WPdP (tungsten palladium phosphide) (Pnma) by ML-DFT-r2SCAN => ε2 at 3 eV excluding the intraband (Drude) term 16.6
Mn9Al8V3Ni3 (P312) by ML-DFT-r2SCAN => Young's modulus 164 GPa